Rh in dilute solid solution in Re (#194) was studied in ML-r²SCAN, where its enthalpy of solution from the pure element equals -0.47 eV.